Surrogate-model predictions

crystal	method	remark	work of interfacial separation [J m-2]
P63/mmc Ta2GaC(0001) on Fm-3m CaF2(110)	estimated r2SCAN+rVV10	this method failed a lab check: work of separation	0.8
cubic HfO2(111) with a CaAgP(10-10) overlayer	estimated r2SCAN+rVV10	-	1
Zn3Mo2O9(001) with a ScSi(010) overlayer	estimated r2SCAN+rVV10	this method failed a lab check: work of separation	2.1
La2BiO2(101) with a Mg(0001) overlayer	estimated r2SCAN+rVV10	-	1.1